Crystal & Symmetry & Case & Theory & Adsorption energy of H by RPBE [eV] \\
\hline
Zr5In3B & P63/mcm & (0001) surface & ML-RPBE & -1.03 \\